LaSF (P-6m2) by ML-r²SCAN (remark: without LO-TO splitting) => highest Γ-point phonon frequency 331 cm^-1
trigonal Ca<sub>3</sub>CoNb<sub>2</sub>O<sub>9</sub> (P-3m1, no. 164) by ML-r²SCAN+U (remark: without LO-TO splitting) => highest Γ-point phonon frequency 855 cm^-1